SrVO<sub>3</sub>/CdS(10-10) contact; ML-r2SCAN meta-GGA; specific interfacial energy: 0.11 J m-2